Estimated by a model fitted to DFT

When TiAlN2 (001) [P4/mmm] [rock salt (100)]/yttrium platinum antimonide (100) [F-43m] is calculated with ML-estimated r2SCAN+rVV10 (remark: this method failed a lab check: work of separation), the work of separation (WoS) is 1.76 J m⁻².
When RbO (001) [Immm]/aluminum antimonide (100) [F-43m] is calculated with ML-estimated r2SCAN+rVV10, the work of separation (WoS) is 0.43 J m⁻².
We ran ML-estimated r2SCAN+rVV10 on P63/mmc Ho(0001) on P-3m1 SrMg2N2(0001) (remark: this method failed a lab check: work of separation) and found that its work of separation (WoS) is 1.9 J m⁻².
When gallium arsenide (111)B [F-43m]/indium phosphide (111)A [F-43m] is calculated with ML-estimated r2SCAN+rVV10, the work of separation (WoS) is 2.23 J m⁻².
We ran ML-estimated r2SCAN+rVV10 on indium bismuthide (001) [P4/nmm]/Ta3Al2C (100) [P4132] and found that its work of separation (WoS) is 2.15 J m⁻².
We ran ML-estimated r2SCAN+rVV10 on Fm-3m LaSb(100) on F-43m BP(111)B (remark: this method failed a lab check: work of separation) and found that its work of separation (WoS) is 1.18 J m⁻².
When lanthanum monosulfide (100) [Fm-3m]/tantalum dioxide (100) [P42/mnm] is calculated with ML-estimated r2SCAN+rVV10, the work of separation (WoS) is 1.17 J m⁻².
We ran ML-estimated r2SCAN+rVV10 on P42/mnm SnO2(100) on C2/m MgV2O6(001) and found that its work of separation (WoS) is 1.23 J m⁻².
We ran ML-estimated r2SCAN+rVV10 on P42/mnm TiO2(101) on Pnnm OsAs2(010) and found that its work of separation (WoS) is 0.72 J m⁻².
We ran ML-estimated r2SCAN+rVV10 on vanadium monoboride (111) [Cmcm]/Y5Ge3 (0001) [P63/mcm] and found that its work of separation (WoS) is 2.68 J m⁻².
We ran ML-estimated r2SCAN+rVV10 on ZrMo2 (100) [Fd-3m]/niobium nitride (10-11) [P-6m2] and found that its work of separation (WoS) is 4.07 J m⁻².
We ran ML-estimated r2SCAN+rVV10 on Pnma Ir2Si(010) on Pa-3 PdSb2(110) and found that its work of separation (WoS) is 2.65 J m⁻².
When niobium-tin (110) [Pm-3n]/zirconium monosulfide (001) [P4/nmm] is calculated with ML-estimated r2SCAN+rVV10, the work of separation (WoS) is 2.24 J m⁻².
When palladium (001) on top of Mg-terminated potassium magnesium fluoride (001) (cubic perovskite type) is calculated with ML-estimated r2SCAN+rVV10 (remark: this method failed a lab check: a work of adhesion's change between two substrates), the interfacial cleavage energy is 0.61 J m⁻².
When copper gallium diselenide (101) [I-42d]/zinc telluride (110) [F-43m] is calculated with ML-estimated r2SCAN+rVV10, the work of separation (WoS) is 0.49 J m⁻².
When VIr3 (110) [Pm-3m]/Y2MoO6 (010) [C2/c] is calculated with ML-estimated r2SCAN+rVV10 (remark: this method failed a lab check: work of separation), the work of separation (WoS) is 2.33 J m⁻².
When indium (110) [I4/mmm]/silver pertechnetate (101) [I41/a] is calculated with ML-estimated r2SCAN+rVV10 (remark: this method failed a lab check: work of separation), the work of separation (WoS) is 0.85 J m⁻².
When P4/mmm MnIr(112) on F-43m CdSe(110) is calculated with ML-estimated r2SCAN+rVV10 (remark: this method failed a lab check: work of separation), the work of separation (WoS) is 1.69 J m⁻².
We ran ML-estimated r2SCAN+rVV10 on dysprosium chloride (001) [Cmcm]/molybdenum trioxide (100) [Pnma] and found that its work of separation (WoS) is 0.02 J m⁻².
When Pm-3m HoTl(110) on Pm-3m SrTiO3(100) is calculated with ML-estimated r2SCAN+rVV10 (remark: this method failed a lab check: work of separation), the work of separation (WoS) is 2.37 J m⁻².
We ran ML-estimated r2SCAN+rVV10 on I4/mmm In(110) on Fm-3m Co2MnAl(111) and found that its work of separation (WoS) is 2.91 J m⁻².
When cobalt monogermanide (100) [C2/m]/Zn2PN3 (100) [Cmc21] is calculated with ML-estimated r2SCAN+rVV10 (remark: this method failed a lab check: work of separation), the work of separation (WoS) is 1.47 J m⁻².
We ran ML-estimated r2SCAN+rVV10 on AgLaOS (001) [P4/nmm]/strontium hafnate (010) [Pnma] and found that its work of separation (WoS) is 1.44 J m⁻².
When P21/c MoO2(010) on P-3m1 AgScSe2(10-12) is calculated with ML-estimated r2SCAN+rVV10 (remark: this method failed a lab check: work of separation), the work of separation (WoS) is 0.51 J m⁻².